Surrogate-model predictions

ML-estimated r2SCAN+rVV10 gives orthorhombic TiGe2 (111) on a cubic Al (111) substrate a work of separation of 1.62 J/m2.